Machine-learning estimates, not calculations

formula  symmetry  system  functional  result
α-Al2O3  -  Ge at a site normally held by Al directly beside the Cu_i defect  ML-estimated HSE06  energy gain upon Ge_Al(-1) + Cu_i(-1) → Ge_Al–Cu_i(-2) 1.55 eV
4H-SiC  -  P in place of one C atom next to a vacancy on the Si site  ML-HSE06  charge-conserving binding energy for P_C(+1) + v_Si(0) → P_C–v_Si(+1) 1.6 eV
SiGe, ordered as zinc blende (the real alloy is random)  -  one C atom in an interstitial position immediately neighbouring C substituting for Si  ML-HSE06  binding energy (positive if they attract) (C_Si(0) + C_i(0) → C_Si–C_i(0)) 1.35 eV
2H-WSe2  -  F_i defect and Cl occupying one Se site on neighbouring sites  ML-HSE06  neutral-state association energy 1.95 eV
bulk hexagonal BN  -  Sc in place of one B atom next to Si substituting for B  estimated HSE06  fixed-charge binding energy for Sc_B(0) + Si_B(0) → Sc_B–Si_B(0) 0.6 eV
Si2N2O  Cmc21  La on the Si sublattice adjacent to C substituting for O  surrogate HSE06  binding energy (positive if they attract) (between neutral defects) 1.54 eV
beta-Ga2O3  C2/m  Re_Ga-Ni_i complex  ML-HSE06  binding energy (positive if they attract) (Re_Ga(0) + Ni_i(0) → Re_Ga–Ni_i(0)) 0.43 eV
anatase (TiO2)  -  N_O-P_Ti complex  ML-predicted HSE06  fixed-charge binding energy for N_O(+7) + P_Ti(+1) → N_O–P_Ti(+8) 0.35 eV
bixbyite In2O3  -  Ga in place of one In atom paired with a Li interstitial  ML-estimated HSE06  association energy for Ga_In(0) + Li_i(+1) → Ga_In–Li_i(+1) 0.21 eV
monoclinic HfO2  -  Ta atom occupying a Hf site next to W at a Hf site  ML-predicted HSE06  charge-conserving binding energy for Ta_Hf(-1) + W_Hf(-1) + e⁻ → Ta_Hf–W_Hf(-3) 0.18 eV
silicon  -  extra, interstitial Mn atom next to an O atom at an interstitial site  ML-estimated HSE06  energy lowering upon pairing, Mn_i(+1) + O_i(0) → Mn_i–O_i(+1) 0.83 eV
zinc-blende GaP  -  nearest-neighbour configuration of F occupying one P site and one Cd atom in place of a host Ga atom  surrogate HSE06  binding energy (attraction positive) for Cd_Ga(-1) + F_P(+2) → Cd_Ga–F_P(+1) 1.48 eV
zinc-blende InP  F-43m  N on P's site next to interstitial vanadium (V, which isn't a vacancy)  surrogate HSE  E_b for neutral pair from neutral constituents (energy cost of separating the pair) 0.53 eV
HfZrO4  Pc  complex of Al at a Hf site and a Br atom occupying an O site, an ordered alloy  ML-HSE06  binding energy in the neutral charge state 5.42 eV
alpha-quartz SiO2  -  interstitial F in the first coordination shell of Sr substituting for Si  ML-HSE06  binding energy (positive if they attract) (between neutral defects) 2.3 eV
w-AlN  -  Ca_Al-Cr_i complex  ML-predicted HSE06  binding energy when E_F lies at the conduction band's bottom 0.26 eV
wurtzite GaN  -  C_Ga substitution next to substitutional Cl on the N sublattice  surrogate HSE06  binding energy (positive if they attract) (C_Ga(+1) + Cl_N(0) + e⁻ → C_Ga–Cl_N(0)) 2.25 eV
InGaZnO4  P2/m  W_In-Zr_In complex, an ordered alloy  ML-HSE06  pair binding energy for a Fermi level at the valence band's top -0.57 eV
monoclinic ZrO2  -  nearest-neighbour configuration of Si occupying one Zr site and substitutional W on the Zr site  ML-HSE06  binding energy with the Fermi level at mid-gap 0.68 eV
hexagonal La2O3  P-3m1  nearest-neighbour pair of one Ge atom in place of a host La atom and substitutional Zn on the La site  ML-predicted HSE06  fixed-charge binding energy for Ge_La(+1) + Zn_La(+2) → Ge_La–Zn_La(+3) 0.46 eV
β-Si3N4  -  Ge_Si-Lu_Si pair  ML-HSE06  binding energy (positive if they attract) (Ge_Si(0) + Lu_Si(-1) → Ge_Si–Lu_Si(-1)) -0.06 eV
diamond  -  Cl atom at an interstitial site beside a C interstitial  ML-predicted HSE06  neutral-state association energy 4.43 eV
Cu2O  Pn-3m  Cl on O's site next to Ni on Cu's site  estimated HSE06  binding energy (positive if they attract) (between neutral defects) 0.83 eV
cubic Y2O3  Ia-3  C_Y substitution next to a vacant O site  ML-HSE06  stabilization energy of the pair in C_Y(-3) + v_O(0) → C_Y–v_O(-3) 2.11 eV